To the reader: each result here is what a machine-learned model estimates the named functional would give, not a calculation or measurement. Some random noise has been added.

When V-ended V2AlC(0001) (211 MAX structure) coated with Sn(100), with a sheet density of 7.0e14 N atoms per cm² at the boundary (remark: this method has passed no lab check, and failed one on pairs that react) is treated with ML-predicted r2SCAN+rVV10, the relaxed work of adhesion is about 1.39 J/m2.
Checked the ML-predicted r2SCAN work of separation for rutile-type GeO2(101) covered first with B at a dose of 9.7e14 cm^-2 and then with Pt(111) (remark: not checked against measurements) and got 2.2 J/m2.
Turning to the interface between NiAl(110) and rhombohedral perovskite-type LaAlO3(10-10) containing N at a coverage of 0.17 ML (remark: not checked against measurements), the ML-predicted r2SCAN relaxed separation work (lower of the values for leaving the impurity on the film or on the substrate) amounts to about 1.0 J/m2.
Property: interfacial work of separation (both surfaces relaxed, impurity retained by the one that binds it more strongly); system: the RuAl(110)/LaAlO3(10-14) (rhombohedral perovskite structure) interface with 1.2e15 atoms/cm² of Cl (remark: not checked against measurements); ML-predicted r2SCAN value: 0.7 J/m².
